According to ML-r2SCAN meta-GGA, v_Nd^0 in Ra3NdRu2O9 (radium neodymium ruthenium oxide) in P6_3/mmc (neodymium-rich environment) has a defect formation energy without geometry optimisation of 10.6 eV.
According to ML-r2SCAN meta-GGA, Ag2GeIn2S6 in Cc (300 K) has an off-diagonal contribution to lattice thermal conductivity in percent of 24.1.
According to ML-r2SCAN meta-GGA, Cs3Cu2InF9 in C2/m has a cohesive energy of the solid of 3.87 eV per atom.
According to ML-GW (G0W0 from HSE06), CuGdOTe in P4/nmm has an estimated Eg^dir of 2.56 eV.
According to ML-r2SCAN+U, BaCoO7P2 in P2_1/c has a 33 component of the elastic stiffness tensor in Voigt notation of 117 GPa.
According to ML-r2SCAN meta-GGA, intermetallic Sc6Ni2Sn in Immm has a plasmonic figure of merit −ε′/ε″ at 633 nm of 0.08.
At the ML-r2SCAN shifted to the HSE06 gap level, AgCl2IO2 in Pca2_1 shows an energy at which direct absorption first reaches 10 per micrometre of 3.82 eV.
At the ML-r2SCAN meta-GGA level, Ir6P6Ru3Sm6Zn2 in C2/m (remark: 4f moments left out) shows a logarithmic derivative of the magnetic moment with respect to volume of 3.82.